Learned estimates of DFT results for possibly hypothetical materials

Calculations on tetragonal Ni5Cu2Te [I4/mmm] with ML-DFT (r2SCAN) yield a modulus of rigidity (G) of 58 GPa.